To the reader: each result here is what a machine-learned model estimates the named functional would give, not a calculation or measurement. Some random noise has been added.

ML-HSE06 predicts the pair dissociation energy (energy needed to split the neutral pair into isolated neutral defects) for a complex of a single Sr atom replacing Si and Ag occupying one Si site at nearest-neighbour separation in Si to be about 1.9 eV.
Within ML-HSE06, the binding energy for the first-neighbour pair formed by Mn at an interstitial site and one W atom in an interstitial position in TiO2 (I41/amd) (remark: all defects neutral) comes to 0.35 eV.
ML-r2SCAN puts the film-substrate work of separation (including relaxation, with the impurity remaining on the surface where it is more stable) for the interface between TiN(001) and HfC(001) (rock salt structure) containing H at a dose of 1.2e15 cm^-2 (remark: not checked against measurements) at 0.31 J/m².
Applied to the Au_Sn substitutional defect and the Ru interstitial side by side in rutile SnO2, ML-HSE06 gives the neutral-pair binding energy (positive when the pair is more stable than its separate neutral parts) as about 2.75 eV.
For the Ni interstitial directly beside the Zn-on-Si substitution in SiGe, we find the ML-HSE06 association energy (energy released on pairing, with all species neutral) to be 1.47 eV.
The ML-r2SCAN segregation energy (minimum dopant energy over interface sites minus its energy within the semiconductor) for substitutional Be on the Si site at the interface that Si(001) forms with amorphous Sc0.9Al0.1O1.5 (remark: an idealized interface; a learned potential made the glass) is about -1.0 eV.
Next is the Ag(111)/pseudobrookite-type Ta3N5(110) boundary decorated with 12.5 atoms/nm² of Al (remark: this method failed its lab check), where ML-r2SCAN+rVV10 puts the relaxed work of separation (cost per unit area of detaching the film, with the impurity on the more favourable face) at 1.5 J/m².
Turning to Se occupying one Ge site at the junction of ZrGe and Ge(001) (remark: an idealized interface), the ML-r2SCAN segregation energy (negative when the best interface site is more stable than a site inside the semiconductor) amounts to about -2.79 eV.
Modelling the nearest-neighbour pair of Cr at an interstitial site and one Se atom in place of a host Ge atom in SiGe (F-43m) with ML-HSE06, one finds that the binding energy (cost of moving the two defects far apart, all species neutral) is 0.72 eV.
We consider interstitial H and a substitutional N atom in adjacent positions in the Ge lattice, for which the ML-HSE06 neutral binding energy (referenced to the two isolated neutral defects, positive if pairing is favoured) is 2.2 eV.
Method: ML-HSE06; property: defect binding energy (pair and separate parts all uncharged, positive means bound); structure: Y substituting for Sr in the first coordination shell of N at a site normally held by O in SrTiO3; value: 2.5 eV.
For a system consisting of a pair of adjacent defects in zinc-blende ZnSe comprising the Zn vacancy and Sc occupying one Zn site, the ML-HSE06 binding energy (neutral pair relative to its separate neutral parts, positive if bound) is 2.7 eV.
ML-r2SCAN | one Ni atom in an interstitial position placed at the VGe2 (CrSi2 type)-on-Si(110) interface (remark: an idealized interface) | segregation energy per atom (most stable interface position minus a position inside the semiconductor) | about -1.6 eV
With exchange and correlation described by ML-HSE06, the defect-pair binding energy (all species neutral, positive for attraction) for the nearest-neighbour pair of Nb on the Zn sublattice and Y occupying one Zn site in ZnS (F-43m) is 0.5 eV.
ML-HSE06 | a complex of Bi substituting for Si and one Ca atom in place of a host Si atom at nearest-neighbour separation in SiGe, ordered as zinc blende (the real alloy is random) | binding energy (cost of moving the two defects far apart, all species neutral) | about 1.3 eV
For an interstitial Li atom placed at the LaZn (relaxed from COD 9008827)-on-Si(001) interface (remark: an idealized interface), we find the ML-r2SCAN best-site segregation energy (interface minus semiconductor interior) to be about 0.1 eV.
